Estimated by a model fitted to DFT

ML-estimated r2SCAN+rVV10 predicts that Ca(001) on W-ended WC(0001) (tungsten carbide structure) (remark: this method has passed no lab check, and failed one on pairs that react) has a work of separation (WoS) of 2.11 J/m2.
ML-estimated r2SCAN+rVV10 predicts that a MgCu2 (111)/La2O2Se (0001) junction (remark: this method failed a lab check: work of separation) has a work of interfacial separation of 1.07 J/m2.
ML-estimated r2SCAN+rVV10 gives a Mo3Al2C (100)/TiB (001) junction a work of interfacial separation of 5.09 J/m2.
ML-estimated r2SCAN+rVV10 predicts that a PaIr3 (100)/KH (110) junction (remark: this method failed a lab check: work of separation) has a work of interfacial separation of 1.71 J/m2.
ML-estimated r2SCAN+rVV10 gives P63/mmc Ti3Al(0001) on Pm-3m PaIr3(110) a work of interfacial separation of 5.4 J/m2.
ML-estimated r2SCAN+rVV10 predicts that Fm-3m ZrN(100) on P21212 As2SO6(001) (remark: this method failed a lab check: work of separation) has a work of interfacial separation of 2.03 J/m2.
ML-estimated r2SCAN+rVV10 predicts that a cubic TaN (100)/SrAg5 (10-10) junction has a work of interfacial separation of 1.48 J/m2.
ML-estimated r2SCAN+rVV10 gives a Ta5Ge3 (110)/Ru2Si (010) junction a work of interfacial separation of 4.88 J/m2.
ML-estimated r2SCAN+rVV10 predicts that Pm-3m LuMg(100) on Fm-3m Cu(100) has a work of interfacial separation of 3 J/m2.
ML-estimated r2SCAN+rVV10 gives a LiGa (100)/Ge (110) junction (remark: this method failed a lab check: work of separation) a work of interfacial separation of 1.68 J/m2.
ML-estimated r2SCAN+rVV10 predicts that Pbam Ru5Si3(100) on I41/amd YSi2(103) has a work of interfacial separation of 4.09 J/m2.
ML-estimated r2SCAN+rVV10 gives I4/mcm Fe2B(001) on Ia-3 In2O3(100) (remark: this method failed a lab check: work of separation) a work of interfacial separation of 1.87 J/m2.
ML-estimated r2SCAN+rVV10 predicts that R-3m Ba2NF(01-12) on Pm-3m CsPbF3(110) has a work of interfacial separation of 0.31 J/m2.
ML-estimated r2SCAN+rVV10 predicts that a MgB2 (10-10)/rhombohedral Al2O3 (0001) junction (remark: this method failed a lab check: work of separation) has a work of interfacial separation of 1.66 J/m2.
ML-estimated r2SCAN+rVV10 predicts that Im-3m W(100) on R-3m Ge4As2Te7(0001) (remark: this method failed a lab check: work of separation) has a work of interfacial separation of 2.92 J/m2.
ML-estimated r2SCAN+rVV10 predicts that a Pb (111)/B6P (01-12) junction (remark: this method failed a lab check: work of separation) has a work of interfacial separation of 1.59 J/m2.
ML-estimated r2SCAN+rVV10 predicts that I41/amd Sn(100) on Fm-3m SrS(100) (remark: this method failed a lab check: work of separation) has a work of interfacial separation of 0.47 J/m2.
ML-estimated r2SCAN+rVV10 gives a MgH2 (100)/BaZnOS (110) junction a work of interfacial separation of 1.39 J/m2.
ML-estimated r2SCAN+rVV10 predicts that P21/m Ir4Si5(100) on P42/nmc ZrO2(101) (remark: this method failed a lab check: work of separation) has a work of interfacial separation of 1.66 J/m2.
ML-estimated r2SCAN+rVV10 gives a rhombohedral GeTe (11-20)/SnF3 (110) junction a work of interfacial separation of 0.39 J/m2.
ML-estimated r2SCAN+rVV10 gives Pm-3m LaZn(100) on Cmcm TiSi2(010) a work of interfacial separation of 2.93 J/m2.
ML-estimated r2SCAN+rVV10 gives a Ge (111)/InN (10-10) junction a work of interfacial separation of 2.09 J/m2.
ML-estimated r2SCAN+rVV10 gives a ScAlO3 (001)/CaAgAs (10-10) junction a work of interfacial separation of 1.08 J/m2.
ML-estimated r2SCAN+rVV10 gives Pt(111) on NaTaO3(010) (orthorhombic perovskite structure) (remark: this method failed a lab check: a work of adhesion's change between two substrates) a work of separation (WoS) of 0.87 J/m2.